Estimated by a model fitted to DFT

Compound, System, Functional, Result
4H-SiC, complex of F substituting for C and F at a C site, ML-HSE06, neutral-state association energy 2.36 eV
Si-I, first-neighbour pair formed by the Sb-on-Si substitution and Ag substituting for Si, ML-HSE06, equilibrium binding energy at mid-gap 0.54 eV